Estimated by a model fitted to DFT

[ML-estimated HSE06 hybrid DFT] GaN, Mg-Sr pair (MgGa–SrGa) (remark: shallow levels aren't counted): (2-/-) level relative to the valence band maximum = 1.38 eV
[estimated HSE06 hybrid DFT] monoclinic HfO2 (space group P21/c), interstitial Na next to interstitial O (remark: shallow levels aren't counted): (+/2+) level relative to the valence band maximum = 0.6 eV
[ML-HSE06 hybrid DFT] AlN, As-B pair (AsN–BAl) (remark: shallow levels aren't counted): (+/2+) level relative to the valence band maximum = 1.19 eV